Estimated by a model fitted to DFT

1. monoclinic InGaZnO₄ (space group P2/m), lithium atom occupying a zinc lattice site complexed with a phosphorus atom occupying a zinc lattice site (Li(Zn)–P(Zn)), ordered alloy: ML-HSE06 pairing energy (> 0 is attractive) for n-type limit, EF = Ec 0.57 eV
2. AlN, titanium atom occupying an aluminum lattice site complexed with the manganese interstitial (Ti(Al)–Mnᵢ): ML-HSE06 (remark: shallow levels aren't counted) (+/0) charge transition level below the CBM 2.18 eV